Formula & Symmetry & System & Theory & Remark & Result \\
\hline
P4/mmm FeNi(001) on Fm-3m CoO(100) & - & - & ML-r2SCAN+rVV10 with HSE06 band edges & this method failed a lab check & electron barrier height 2.03 eV \\
Al2InFeAu28 & Amm2 & - & ML-r²SCAN & - & unscreened plasma frequency 4.99 eV \\
tetragonal InGaSb2(100) [zincblende (110)] on rhombohedral antimony(0001) & - & - & ML-r2SCAN+rVV10 & this method failed a lab check & interface separation energy 0.39 J/m² \\
Co3Pt & Amm2 & (010) slab & ML-r²SCAN & - & work function Φ 4.83 eV \\